Rough figures, taken from calculations and perturbed at random.

This section concerns an InGaAs (37.5% In)/InAlAs (62.5% In) heterostructure, strained to InP (001), whose valence band offset ΔE$_v$ (positive if lower in In$_{0.625}$Al$_{0.375}$As) in approximate HSE06 with spin–orbit coupling is about 0.5 eV.
The approximate HSE06 with spin–orbit coupling valence band offset ΔE$_v$ (positive if lower in In$_{0.5625}$Ga$_{0.4375}$As) for an In$_{0.8125}$Al$_{0.1875}$As$_{0.4375}$P$_{0.5625}$/InGaAs (56.25% In) heterostructure, strained to InP (001) is about 0.0 eV.
In the approximate HSE06 with spin–orbit coupling description of an InAlP (43.75% In)/AlAsP (31.25% P) heterostructure, strained to GaAs (001), the valence band offset ΔE$_v$ (positive if lower in AlAs$_{0.6875}$P$_{0.3125}$) is about -0.24 eV.
The approximate dielectric-dependent hybrid with spin–orbit coupling value of the valence band offset ΔE$_v$ (positive if lower in YGa$_{0.25}$Lu$_{0.75}$O$_3$) for KNb0.25Sb0.75O3/YGa0.25Lu0.75O3 on LaScO3(001) is -0.76 eV.
For an InAlP (93.75% In)/InAlP (75% In) heterostructure, strained to InP (001), the valence band offset ΔE$_v$ (positive if lower in In$_{0.75}$Al$_{0.25}$P) at the approximate HSE06 with spin–orbit coupling level of theory is about 0.13 eV.
The valence band offset ΔE$_v$ (positive if lower in Al$_{0.3125}$Ga$_{0.6875}$N) obtained with approximate HSE06 with spin–orbit coupling for In0.1875Al0.8125N/Al0.3125Ga0.6875N on GaN(0001) (remark: this method failed a lab check: barrier for holes) is 0.02 eV.
For reference, the approximate HSE06 with spin–orbit coupling valence band offset ΔE$_v$ (positive if lower in Al$_{0.125}$Ga$_{0.875}$As) for an AlGaAs (75% Al)/AlGaAs (12.5% Al) heterostructure, strained to Al$_{0.75}$Ga$_{0.25}$As (110) is -0.47 eV.
Estimated valence band offset ΔE$_v$ (positive if lower in Si$_{0.8125}$Ge$_{0.1875}$) for a Si/SiGe (18.75% Ge) heterostructure, strained to Si (110) (approximate HSE06 with spin–orbit coupling): about 0.07 eV.
The entry for InAs/AlSb on GaSb(001) records the approximate HSE06 with spin–orbit coupling valence band offset ΔE$_v$ (positive if lower in AlSb) as -0.38 eV.
Modelling an AlGaSb (75% Al)/Zn$_{0.9375}$Mg$_{0.0625}$Se$_{0.1875}$Te$_{0.8125}$ heterostructure, strained to GaSb (110) with approximate HSE06 with spin–orbit coupling, one finds that the valence band offset ΔE$_v$ (positive if lower in Zn$_{0.9375}$Mg$_{0.0625}$Se$_{0.1875}$Te$_{0.8125}$) is about 0.70 eV.
Next is an In$_{0.8125}$Al$_{0.1875}$As$_{0.625}$P$_{0.375}$/InP heterostructure, strained to InP (001), where approximate HSE06 with spin–orbit coupling puts the valence band offset ΔE$_v$ (positive if lower in InP) at 0.3 eV.
Here the valence band offset ΔE$_v$ (positive if lower in BaTiO$_3$) for Ba0.5Ca0.5Hf0.25Ti0.75O3/BaTiO3 on AgNbO3(001) is given by approximate dielectric-dependent hybrid with spin–orbit coupling as -0.3 eV.
Question: For an In$_{0.875}$Ga$_{0.125}$As$_{0.8125}$Sb$_{0.1875}$/AlGaSb (62.5% Al) heterostructure, strained to Al$_{0.625}$Ga$_{0.375}$Sb (001), what is the valence band offset ΔE$_v$ (positive if lower in Al$_{0.625}$Ga$_{0.375}$Sb) in approximate HSE06 with spin–orbit coupling? Answer: 0.0 eV.
If you need the valence band offset ΔE$_v$ (positive if lower in ZnS$_{0.625}$Se$_{0.375}$) for a MgSTe (6.25% Te)/ZnSSe (37.5% Se) heterostructure, strained to GaAs (001), approximate HSE06 with spin–orbit coupling gives about -0.16 eV.
